These calculated values have been blurred a little, so none is exact.

For antimony substituted for arsenic at the interface of Al<sub>0.5</sub>Ga<sub>0.5</sub>As grown on GaAs(001) (1.56 x 10^14 cm^-2), we find the approximate r2SCAN meta-GGA ΔE<sub>seg</sub> (GaAs bulk → interface) to be about 0.0 eV.
Q: What is the approximate r2SCAN meta-GGA ΔE<sub>seg</sub> (In<sub>0.5</sub>Ga<sub>0.5</sub>P bulk → interface) for Zn in place of Al, Ga or In at the interface of In0.5Al0.5P on In0.5Ga0.5P(001) (1.55×10¹⁴ per cm²)? A: 0.08 eV.
With approximate HSE06 hybrid DFT, the ΔE<sub>seg</sub> (GaN bulk → interface) for In substituting for Al or Ga at the Al<sub>0.25</sub>Ga<sub>0.75</sub>N/GaN(0001) interface (2.85 x 10^14 cm^-2) is 0.0 eV.
Question: For Te in place of Si at the interface of GaP on Si(001) (1.69×10¹⁴ per cm²), what is the energy change on moving the impurity from bulk silicon to the interface in approximate r2SCAN meta-GGA? Answer: about -0.19 eV.
This section concerns Li_i at the Si<sub>0.5</sub>Ge<sub>0.5</sub>/Si(001) heterointerface (1.69 x 10^14 cm^-2) (remark: the alloy is an ordered stand-in), whose energy change on moving the impurity from bulk silicon to the interface in approximate HSE06 hybrid DFT is about -0.04 eV.
Within approximate r2SCAN meta-GGA, the ΔE<sub>seg</sub> (Si<sub>0.5</sub>Ge<sub>0.5</sub> bulk → interface) for selenium replacing germanium or silicon at the interface of Si<sub>0.5</sub>Ge<sub>0.5</sub> grown on (001)-oriented germanium (0.78 x 10^14 cm^-2) (remark: the alloy is an ordered stand-in) comes to about 0.09 eV.
Our approximate HSE06 hybrid DFT estimate of the energy change on moving the impurity from bulk silicon to the interface for Mg in place of Ge or Si at the interface of Si0.75Ge0.25 on Si(001) (1.69×10¹⁴ per cm²) (remark: the alloy is an ordered stand-in) is -0.3 eV.
This section concerns Mn substituting for Ga or In at the In<sub>0.5</sub>Ga<sub>0.5</sub>As/InP(001) interface (1.43 x 10^14 cm^-2), whose ΔE<sub>seg</sub> (InP bulk → interface) in approximate r2SCAN meta-GGA is about -0.11 eV.
Q: What is the approximate HSE06 hybrid DFT energy change on moving the impurity from bulk silicon to the interface for the Si<sub>0.5</sub>Ge<sub>0.5</sub>/Si(001) heterostructure with an interfacial Ge or Si atom replaced by Sn (1.69 x 10^14 cm^-2) (remark: the alloy is an ordered stand-in)? A: -0.02 eV.
What does approximate r2SCAN meta-GGA give for the energy change on moving the impurity from bulk silicon to the interface of Li as an interstitial at the interface of Ge on Si(110) (0.8×10¹⁴ per cm²)? -0.2 eV.
